ML estimates for known or invented materials (not first-principles results).

GaN/a-Si$_{0.6}$B$_{0.4}$O$_{1.54}$N$_{0.17}$ interface by ML-r2SCAN with hybrid band edges (remark: a learned potential made the glass; this method failed a lab check) -> electron barrier 4.2 eV
Ta3O6N [Cm], (001) surface, from the bulk band edges by ML-HSE06 -> ionization potential 8.1 eV
CaV3O8 [C2/m] by ML-r2SCAN+U+rVV10 -> bulk modulus 74 GPa
Sc2CSb [R-3m] by ML-r2SCAN -> estimated band gap 0.0 eV
orthorhombic CuSrSe [Pnna, No. 52], V$_{Sr}$ center by ML-HSE06 (remark: further charges may be stable) -> transition level above valence band (0/-1) 0.1 eV
trigonal WScGdO$_{6}$ [P321, No. 150] by ML-r2SCAN -> electron effective mass 3 m_e
Ti(H2AsO4)(AsO4)·2H2O [P21] by ML-r2SCAN+rVV10 -> electron effective mass 8 m_e
Fm-3m RbF(100) on P63/mmc TaS2(0001) by ML-r2SCAN+rVV10 (remark: this method failed a lab check) -> work of separation 0.3 J/m²